Crystal & Symmetry & Theory & Result \\
\hline
monoclinic BaCu₂Sn₂ & C2/m, No. 12 & ML-r2SCAN & B/G 2.0 \\
orthorhombic BaCu₂O₃ & Cmmm, No. 65 & ML-r2SCAN & first-moment Debye temperature 522 K \\